Read every value below as a machine-learned estimate of what the stated method would give, not as a calculation or measurement. Some random noise has been added.

Within surrogate HSE06, the complex binding energy (sum of the two neutral formation energies minus that of the neutral pair) for a pair of adjacent defects in α-quartz SiO2 comprising a single Cd atom replacing Si and one Zn atom in an interstitial position comes to 7.3 eV.
Within the surrogate r2SCAN+rVV10 approximation, the impurity-modified work of separation for Al3Sc(111) bonded to TaN(001) (rock salt structure) with 7.6 H atoms per square nanometre in between (remark: this method has passed no lab check, and failed one on pairs that react) takes the value 1.61 J/m2.
For a system consisting of Fe2P-type Pd2Si(10-11) covered first with an amount of B equivalent to 0.33 ML and then with W(110) (remark: this method has passed no lab check, and failed one on pairs that react), the surrogate r2SCAN+rVV10 relaxed film-substrate work of separation is about 3.6 J/m2.
Based on surrogate HSE06, the binding energy (separated minus paired, all defects neutral) for the nearest-neighbour configuration of a substitutional Sr atom and Bi on a host lattice site in Si is estimated at 1.7 eV.
With the surrogate HSE06 functional, the pairwise binding energy for a defect pair in Ge (Fd-3m) with substitutional Ni on the Ge site next to Bi occupying one Ge site (remark: all defects neutral) works out to 1.6 eV.
In the surrogate HSE06 description of an extra Pd atom between lattice sites adjacent to an extra O atom between lattice sites in WS2 (P63/mmc), the defect-pair binding energy (all species neutral, positive for attraction) is 1.0 eV.
With exchange and correlation described by surrogate HSE06, the defect-defect binding energy for a complex of the La_Mg substitutional defect and Cd substituting for Mg at nearest-neighbour separation in rock-salt MgO (remark: all defects neutral) is about 1.0 eV.
The surrogate HSE06 value of the pair stabilization energy (energy saved by combining two neutral defects into a neutral complex) for the Cu_Ge substitutional defect and Br occupying one Si site side by side in SiGe, ordered as zinc blende (the real alloy is random) is 2.3 eV.
We consider HfO2(-111) (baddeleyite structure) covered first with a sheet density of 2.3e14 Si atoms per cm² and then with Pd(001) (remark: not checked against measurements), for which the surrogate r2SCAN work of adhesion (energy per area to part the interface into relaxed surfaces, leaving the impurity where the energy is lower) is 1.0 J/m².
The surrogate r2SCAN result for the segregation energy per atom (most stable interface position minus a position inside the semiconductor) of an interface between Os and Si(001) containing interstitial Ti (remark: an idealized interface) is -2.65 eV.
The surrogate r2SCAN dopant segregation energy for B on a host lattice site at the plane of contact between TaAl3 (relaxed from COD 4312726) and Ge(110) (remark: an idealized interface) is -0.10 eV.
Surrogate HSE06 neutral-state binding energy for a pair of adjacent defects in wurtzite BeO comprising an interstitial H atom and a single Ag interstitial: about 1.6 eV.
Entry for CuPd(110) on GeO2(110) (rutile structure) with an amount of H equivalent to 0.88 ML trapped beneath the film (remark: not checked against measurements): surrogate r2SCAN interfacial work of separation (both surfaces relaxed, impurity retained by the one that binds it more strongly) = 0.43 J/m².
Q: What is the surrogate r2SCAN relaxed separation work (lower of the values for leaving the impurity on the film or on the substrate) for the In(101)/Al-ended 211 MAX-type Ta2AlC(0001) interface with 13.3 atoms/nm² of B (remark: not checked against measurements)? A: about 0.72 J/m².
For reference, the surrogate r2SCAN segregation energy for Mg on the Ge sublattice at the plane of contact between TaSi2 and Ge(110) (remark: an idealized interface) is -1.1 eV.
Going by surrogate r2SCAN+rVV10, the relaxed film-substrate work of separation for Ga(010) bonded to NaF(001) (rock salt structure) with 5.7e14 atoms/cm² of O in between (remark: this method failed a lab check: a work of adhesion's change between two substrates) should be 0.4 J/m².
Density functional theory with surrogate r2SCAN puts the interfacial segregation energy for C on a host lattice site at the Ge(001) face beneath a layer of ZrN (remark: an idealized interface) at -0.3 eV.
